Estimated by a model fitted to DFT

| Compound | Theory | Remark | Result |
|---|---|---|---|
| Cmcm LaRh(010) on I4/mcm Ta2Si(211) | estimated r2SCAN+rVV10 | - | work of separation (WoS) 2.5 J/m2 |
| Pd(111) on OsB2(210) (ruthenium diboride structure) | estimated r2SCAN+rVV10 | this method has passed no lab check, and failed one on pairs that react | interfacial cleavage energy 3.7 J/m2 |
| film of In(001) on Cr5B3(001) | estimated r2SCAN+rVV10 | - | work of separation (WoS) 3 J/m2 |
| film of CuTe(001) on RuGa2(001) | estimated r2SCAN+rVV10 | this method failed a lab check: work of separation | work of separation (WoS) 1 J/m2 |
| P63/mmc NbSe2(0001) on Fm-3m Ag(110) | estimated r2SCAN+rVV10 | - | work of separation (WoS) 1.2 J/m2 |
| film of TaGe2(10-10) on AlF3(10-14) | estimated r2SCAN+rVV10 | this method failed a lab check: work of separation | work of separation (WoS) 1.1 J/m2 |
| film of Zr5Te4(100) on La2Hf2O7(110) | estimated r2SCAN+rVV10 | this method failed a lab check: work of separation | work of separation (WoS) 1.1 J/m2 |
| film of Li(110) on GdTaO4(010) | estimated r2SCAN+rVV10 | this method failed a lab check: work of separation | work of separation (WoS) 1.5 J/m2 |
| film of K(110) on Ga-terminated Ti2GaC(0001) | estimated r2SCAN+rVV10 | this method has passed no lab check, and failed one on pairs that react | interfacial cleavage energy 0.9 J/m2 |
| film of Ni(001) on Mo2B(101) | estimated r2SCAN+rVV10 | this method has passed no lab check, and failed one on pairs that react | interfacial cleavage energy 4.7 J/m2 |
| Ni(001) on Al2SiO5(101) (andalusite structure) | estimated r2SCAN+rVV10 | this method failed a lab check: a work of adhesion's change between two substrates | interfacial cleavage energy 1.2 J/m2 |
| film of MoC(11-20) on Si2N2O(100) | estimated r2SCAN+rVV10 | this method failed a lab check: work of separation | work of separation (WoS) 3.1 J/m2 |
| film of Sr(001) on HfSiO4(101) | estimated r2SCAN+rVV10 | this method failed a lab check: a work of adhesion's change between two substrates | interfacial cleavage energy 1.4 J/m2 |
| film of InP(111)A on RbSmSe2(0001) | estimated r2SCAN+rVV10 | - | work of separation (WoS) 0.3 J/m2 |
| film of BaNbO3(111) on LaOF(100) | estimated r2SCAN+rVV10 | this method failed a lab check: work of separation | work of separation (WoS) 1.1 J/m2 |
| film of Ca4Al6O13(100) on GaSb(100) | estimated r2SCAN+rVV10 | - | work of separation (WoS) 0.7 J/m2 |